1. VCo₄C₃ in R3̄m: ML-r2SCAN spin polarization of the current 9 %
2. Ba₄FeRh₅ in P4/mmm: ML-r2SCAN spin polarization of the current 13 %
3. FeNi₃Ag₂Pt₂ in C2/m: ML-r2SCAN spin polarization of the current 64 %
4. Pd2CuIn3 in Cmmm: ML-r2SCAN spin polarization of the current 17 %
5. MgVSb in F4̄3m: ML-r2SCAN spin polarization of the current 79 %
6. RhMoMnSi₂ in I4̄m2: ML-r2SCAN spin polarization of the current 3 %
7. Cu12Zn3Ga in P4/mmm: ML-r2SCAN spin polarization of the current 23 %
8. Sr₂AgFeO₆ in P1: ML-r2SCAN spin polarization of the current 53 %
9. Cu₃NiO₆ in R3̄: ML-r2SCAN+U spin polarization of the current 28 %
10. Cu₆RuGa₂ in P6̄2m: ML-r2SCAN spin polarization of the current 16 %
11. EuOI (europium oxyiodide) in P4/nmm: ML-r2SCAN+rVV10 spin polarization of the current 100 %
12. Er₂Ir₁₂P₇ in P6̄: ML-r2SCAN (remark: 4f moments left out) spin polarization of the current 18 %